ML-r²SCAN gives the (2 0 1) B2CuMn3 surface (Fmm2) a specific surface energy of 2.24 J/m². ML-r2SCAN+U predicts that AgLu3O6 (P-1) (remark: without LO-TO splitting) has a highest optical phonon frequency at Γ of 637 1/cm. ML-r2SCAN+rVV10 gives Al4C3(0001) on a ZnSe(111)A substrate (remark: this method failed a lab check) a work of separation of 0.75 J/m². ML-r2SCAN+rVV10 predicts that the Ta(110)–1L BiOBr interface has an unrelaxed work of adhesion of 0.65 J/m². ML-r²SCAN gives F40FeIn7Mg8 (C2) a formation enthalpy of -3.24 eV/atom. ML-r2SCAN+rVV10 predicts that amorphous Sb24Si18Ge11Se47 (remark: a learned potential made the glass) has an elastic modulus (E) of 21.1 GPa. ML-r2SCAN+rVV10 gives Cu at infinite dilution in bismuth (C2/m) a solution enthalpy referenced to the pure solute element of 1.14 eV. ML-r²SCAN predicts that AlCoCrIr (F-43m) has a rigidity modulus of 106 GPa. ML-r2SCAN with HSE06 band edges predicts that Al on Ge's site in Ge3Si13 (P1) (remark: further charges may be stable) has a (+/0) level relative to the valence band maximum of 0.01 eV. ML-r2SCAN with hybrid band edges predicts that a Hf0.7Nb0.3O2.15/SiGe3 gate stack (remark: a learned potential made the glass; this method failed a lab check) has a CBO (Hf0.7Nb0.3O2.15 relative to SiGe3) of 1.44 eV. ML-r2SCAN+rVV10 gives As2CrCuS6 (P2_1/c) a rigidity modulus of 19.5 GPa. ML-HSE gives Ba2H2O9Ti4 (C2/m) a predicted bandgap of 2.90 eV. ML-r2SCAN with HSE06 band edges gives F_O in cubic perovskite strontium metasilicate (in the growth that favours it most) (remark: further charges may be stable) a formation energy (E_F = E_g/2) of -0.17 eV. ML-HSE06 + SOC gives the InP/InAlAs (In content 68.75%) interface, (001) orientation, at the in-plane lattice constant of GaSb (remark: this method failed a lab check) a CBO (In0.6875Al0.3125As relative to InP) of -0.06 eV. ML-r2SCAN+rVV10 with HSE06 band edges gives Ni_Ge in Cu4FeGe2S8Zn (Amm2) (in the growth that favours it most) (remark: further charges may be stable) a formation energy (E_F = E_g/2) of 0.99 eV. ML-r2SCAN+rVV10 predicts that the PtTe2–1L MoTe2 interface has an unrelaxed work of adhesion of 0.28 J/m². ML-HSE predicts that B2GeO5 (P1) has a static dielectric constant ε_0 of 4.14. ML-r2SCAN+rVV10 with HSE06 band edges gives the TaSb2(001)/Bi2Se3(0001) contact (remark: this method failed a lab check) an n-SBH of -0.72 eV. ML-r2SCAN with HSE06 band edges predicts that the PtIn2–InGaAs2(110) interface (remark: this method failed a lab check) has an n-SBH of 0.08 eV. ML-r2SCAN+rVV10 predicts that Ge3Mo2Ru4Tb3 (I4/mmm) (remark: 4f levels left out) has a predicted bandgap of 0.00 eV. ML-r2SCANh gives GaK2NaSb2 (R32) (remark: without LO-TO splitting) a highest optical phonon frequency at Γ of 211 1/cm. ML-r²SCAN predicts that the (1 3 1) Al2GeRu3 surface (Cmmm) has a workfunction of 4.73 eV. ML-r2SCAN+U and HSE06 gives potassium pertechnetate (I4_1/a) a static dielectric constant ε_0 of 5.49. ML-r²SCAN predicts that the (1 -1 0) Nb4O13W surface (P1) (from the bulk band edges) has an ionization potential of 7.81 eV.